ML-r2SCAN+rVV10 gives Cs3LaSc2S6 (space group C2/m) (at 300 K) an isotopically pure lattice thermal conductivity of 2.06 W/(m K).
ML-r2SCAN gives LaSbO4 (space group I41/a) (at 300 K) an isotopically pure lattice thermal conductivity of 4.6 W/(m K).